Crystal, Symmetry, Theory, Formation energy [eV per atom]
tetragonal ThCo, I41/amd, ML-r²SCAN+rVV10, -0.12